Note: every value here is a machine-learned estimate of the named method's result; none was calculated or measured. Some random noise has been added.

System: Pd on Ge's site next to Sb on Ge's site in diamond-cubic Ge (Fd-3m); functional: surrogate HSE06; binding energy E$_b$ for neutral defects (isolated defects minus complex): about 1.1 eV.
Going by surrogate HSE06, the binding energy (neutral pair from neutral constituents, positive = bound) for a pair made of Ge-site Hf and Ge-site Au in zinc-blende Si0.5Ge0.5 (F-43m, chemically ordered alloy) should be 0.50 eV.
Entry for the zinc interstitial attached to a single P3V defect in diamond-cubic Ge (Fd-3m) (remark: all defects neutral): surrogate HSE06 interstitial trapping energy = 4.57 eV.
For reference, the surrogate r2SCAN segregation energy (energy change on moving the dopant from inside the semiconductor to its most stable interface site) for the fluorine interstitial located at the Si(110)/Na (bcc) boundary (remark: an idealized interface) is -3.6 eV.
With exchange and correlation described by surrogate HSE06, the E_b (neutral pair from neutral constituents, positive = bound) for the complex formed by a Sr-for-Zn substitution and a Se vacancy defect in cubic SeZn is 1.75 eV.
What does surrogate HSE06 give for the association energy (neutral pair from neutral constituents, positive = bound) of Ru incorporated on the Si sublattice adjacent to interstitial vanadium in zinc-blende SiGe (an ordered alloy)? 1.6 eV.
Here the interfacial work of separation for Ru(0001) on CaF₂(111) with chromium at a dose of 1.0e15 cm^-2 between them (remark: not checked against measurements) is given by surrogate r2SCAN as about 0.6 J/m^2.
We report the surrogate r2SCAN+rVV10 work of separation after relaxation for the Al₃Sc(111)-on-C49-structured TiSi₂(001) interface carrying chlorine at a dose of 1.3e15 cm^-2 (remark: this method has passed no lab check, and failed one on pairs that react) as 0.39 J/m^2.
This section concerns the Ti(0001)/TeO₂(101) junction incorporating 4.6 atoms of fluorine per square nanometre (remark: this method failed a lab check: a work of adhesion's change between two substrates), whose relaxed separation energy per unit area in surrogate r2SCAN+rVV10 is 4.7 J/m^2.
